Surrogate-model predictions

ML-r2SCAN run on monoclinic HfO2, vacancy-assisted Y on Hf sites (with V_Hf) in charge state -5 finished: migration barrier = 2.66 eV
ML-estimated HSE06 run on 4H-SiC, nearest-neighbor pair of a Sb atom occupying a C site and a Ge_Si substitution finished: binding energy evaluated at mid-gap = -0.14 eV
ML-predicted HSE06 run on α-quartz SiO2, nearest-neighbour pair of F at an interstitial site and a vacancy left by a missing O atom finished: binding energy of the +1 complex = 4.79 eV
ML-estimated HSE06 run on α-Al2O3, Cu_i-N_i complex finished: reaction energy gain for Cu_i(+1) + N_i(0) → Cu_i–N_i(+1) = 1.01 eV
ML-estimated r2SCAN run on GaN (P63mc), migration of interstitial S, wurtzite, charge +2 finished: migration energy = 1.3 eV
ML-estimated HSE06 run on monoclinic ZrO2, complex of the Te_O substitutional defect and an interstitial Li atom at nearest-neighbour separation (remark: shallow levels aren't counted) finished: +3/+1 thermodynamic level (from VBM) = 1.77 eV
estimated HSE06 run on silicon, As on the Si site paired with a Pd atom occupying a Si site finished: binding energy of the neutral pair = 1.06 eV